Surrogate-model predictions for real and hypothetical materials (not first-principles results)

## a-Zr68Ta9Cu4P19 (at.%)
ML-r²SCAN results
remark: a learned potential made the glass
ρ: 7.13 g/cm^3

## YRh5/Cd2SeTe(001)
ML-r2SCAN with HSE06 band edges results
remark: this method failed a lab check
n-type Schottky barrier height: -0.10 eV

## α-In2Se3 monolayer (tetrahedral In down) in contact with Ru(10-10)
ML-r2SCAN+rVV10 with HSE06 band edges results
remark: this method failed a lab check
n-type Schottky barrier height: 0.24 eV

## CaN2Au2 (R-3m)
ML-r2SCAN+rVV10 results
formation energy per atom: -0.25 eV atom⁻¹